A fitted model's guesses for materials that may not exist (not first-principles results).

At the ML-r2SCAN+rVV10 level, bilayer NiS (remark: this method failed a lab check) shows a work of separation of 0.45 J/m².
According to ML-r2SCAN+rVV10, the Fe2S homobilayer (remark: this method failed a lab check) has a work of separation of 0.42 J/m².
According to ML-r2SCAN+rVV10, the InSe homobilayer (remark: this method failed a lab check) has a work of separation of 0.24 J/m².
At the ML-r2SCAN+rVV10 level, the Hf3S2 homobilayer (remark: this method failed a lab check) shows a work of separation of 0.50 J/m².